Predictions of a model fitted to DFT for known or invented materials (not simulated directly)

When BeHg$_{3}$S$_{4}$ (No. 215) is calculated with ML-r2SCAN+rVV10 (remark: without LO-TO splitting), the highest Γ-point phonon frequency is 470 cm⁻¹. When HgSiS$_{3}$ (No. 122) is calculated with ML-r2SCAN+rVV10, the predicted VBM–CBM gap is 2.11 eV.